Estimates for ideal, clean interfaces

| crystal | theory | remark | work per unit area to separate the interface into two free surfaces [J/m2] |
|---|---|---|---|
| β-Li3Sb(111)/rhombohedral Al2O3(01-12) junction | ML-r²SCAN+rVV10 | - | 1.07 |
| tetragonal Pt2Si(100)/tetragonal CdGeAs2(100) junction | ML-r²SCAN+rVV10 | this method failed a lab check: work of separation | 1.82 |
| orthorhombic SrV2O6(100)/cubic PbS(111) junction | ML-r²SCAN+rVV10 | - | 0.34 |
| tetragonal Ir3Si(101)/rhombohedral Ni3C(10-14) junction | ML-r²SCAN+rVV10 | - | 4.32 |
| B1 LiH(100)/tetragonal AlInAs2(001) [zincblende (100)] junction | ML-r²SCAN+rVV10 | - | 0.54 |
| hexagonal Pt2Si3(10-10)/body-centered cubic Na(110) junction | ML-r²SCAN+rVV10 | - | 1.58 |
| tetragonal TiAl3(001)/cubic SrPd2(100) junction | ML-r²SCAN+rVV10 | - | 3.49 |
| tetragonal NbAs(103)/tetragonal Pt2Si(112) junction | ML-r²SCAN+rVV10 | - | 1.98 |
| γ-Ni(111)/cubic Ag2O(110) junction | ML-r²SCAN+rVV10 | this method failed a lab check: work of separation | 2.52 |
| tetragonal NbPd3(112)/rhombohedral MgPdF6(01-12) junction | ML-r²SCAN+rVV10 | this method failed a lab check: work of separation | 3.51 |
| α-SrTa2O6(100)/cubic MgS(100) junction | ML-r²SCAN+rVV10 | - | 0.84 |
| bcc Cr(111)/hexagonal PtSn(10-10) junction | ML-r²SCAN+rVV10 | - | 3.23 |
| tetragonal FePt(101)/cubic CaTe(100) junction | ML-r²SCAN+rVV10 | this method failed a lab check: work of separation | 1.23 |
| Pnma Ni2Si(101) on Cmcm TlI(010) | ML-r²SCAN+rVV10 | this method failed a lab check: work of separation | 0.9 |
| hexagonal TaSi2(0001)/wurtzite-derived Mg2PN3(100) junction | ML-r²SCAN+rVV10 | this method failed a lab check: work of separation | 1.41 |
| B2 SmRh(111)/D019 Ti3Al(0001) junction | ML-r²SCAN+rVV10 | - | 3.64 |